Surrogate-model predictions

| Formula | Symmetry | System | Theory | Remark | Result |
|---|---|---|---|---|---|
| HfZrO4 | Pc | nearest-neighbour configuration of Ti occupying one Hf site and Sr occupying one Hf site, an ordered alloy | ML-predicted HSE06 | shallow levels aren't counted | transition level above valence band (0/-2) 1.36 eV |
| C-type Y2O3 | - | Be atom occupying an Y site next to Si at an O site | ML-predicted HSE06 | shallow levels aren't counted | ε(-1/-2) above the valence band maximum 4.06 eV |
| bixbyite In2O3 | Ia-3 | Ti on In's site next to interstitial Cr | estimated HSE06 | shallow levels aren't counted | ε(+3/+2) referenced to the valence band edge 1.89 eV |
| rhombohedral LaAlO3 | R-3c, No. 167 | hydrogen interstitial defect adjacent to a vanadium interstitial defect | ML-DFT-HSE06 | shallow levels aren't counted | transition level above valence band (-1/-2) 5.3 eV |
| InGaZnO4 | P2/m | Na_In-K_i complex, an ordered alloy | ML-estimated HSE06 | shallow levels aren't counted | position of the 0/-1 level above the VBM 0.56 eV |
| monoclinic HfO2 | P21/c | Ta substituting for Hf beside a Nb atom occupying a Hf site | estimated HSE06 | shallow levels aren't counted | thermodynamic +1/0 level above the valence band 4.25 eV |
| HfSiO4 | I41/amd | interstitial K beside a P_Si substitution | ML-estimated HSE06 | shallow levels aren't counted | E(0/-2) − E_VBM 5.95 eV |
| silicon | - | Ge_Si-Sc_Si pair | ML-predicted HSE06 | shallow levels aren't counted | transition level above valence band (+1/0) 0.09 eV |
| wurtzite AlN | P63mc | substitutional Zn on the Al site paired with Si occupying one N site at nearest-neighbour distance | ML-HSE06 | shallow levels aren't counted | transition level above valence band (-1/-2) 3.49 eV |
| tetragonal germanium oxide | - | gallium dopant on a germanium site paired with the vanadium interstitial | estimated HSE | shallow levels aren't counted | E(+/0) - E$_{VBM}$ 3.26 eV |
| alpha-GaN | - | complex of Ag substituting for Ga and Mg substituting for Ga | ML-estimated HSE06 | shallow levels aren't counted | -1/-2 charge-state transition energy above the VBM 1.32 eV |
| alpha-quartz SiO2 | P3221 | nearest-neighbor pair of a Na_i interstitial and Sr on the Si site | ML-estimated HSE06 | shallow levels aren't counted | +1/0 level relative to the VBM 1.64 eV |